Surrogate-model predictions

crystal; space group; case; method; result
bromellite (BeO); -; Si on O's site next to Zn on Be's site; ML-predicted HSE06; defect-pair binding energy for Si_O(+2) + Zn_Be(0) → Si_O–Zn_Be(+2) 1.61 eV
α-quartz SiO2; P3221; Ag_Si-Li_Si complex; ML-estimated HSE06; pair binding energy at total charge -1 3.28 eV
w-AlN; -; Nb occupying one Al site and Zr on the Al sublattice on neighbouring sites; surrogate HSE06; binding energy for E_F pinned at the valence band's top -0.96 eV
silicon; -; substitutional Pt on the Si sublattice beside Mg in place of one Si atom; estimated HSE06; binding energy (positive if they attract) (Fermi level at mid-gap) 2 eV
bulk 2H-WSe2; -; single Se vacancy as a nearest neighbour of substitutional Ti on the W site; ML-estimated HSE06; pair binding energy (Ti_W(-2) + v_Se(0) → Ti_W–v_Se(-2)) 0.22 eV
wurtzite ZnO; -; Y_Zn-V_Zn pair; ML-estimated HSE06; binding energy (positive if they attract) (Y_Zn(+1) + v_Zn(-1) → Y_Zn–v_Zn(0)) 0.95 eV
4H-SiC; -; nearest-neighbor pair of Se replacing a C atom and F replacing a C atom; estimated HSE06; energy gain upon F_C(-1) + Se_C(0) → F_C–Se_C(-1) 1.68 eV
zinc-blende GaAs; -; C_As-F_i complex; estimated HSE06; binding energy with the Fermi level at the conduction band's bottom -0.27 eV
bixbyite Y2O3; -; Mg at a site normally held by Y in the first coordination shell of one N atom in an interstitial position; surrogate HSE06; binding energy of the pair in charge state +1 1.63 eV
bixbyite In2O3; Ia-3; Ga substituting for In in the first coordination shell of interstitial Co; surrogate HSE06; binding energy of the +1 complex 0.29 eV
rhombohedral LaAlO3; -; Ca on La's site next to Ga on La's site; ML-estimated HSE06; Fermi-level-dependent binding energy at mid-gap 0.1 eV
bulk 2H-MoS2; -; W on the Mo site beside Cl on the S site; estimated HSE06; energy released by the reaction Cl_S(+1) + W_Mo(0) → Cl_S–W_Mo(+1) -0.01 eV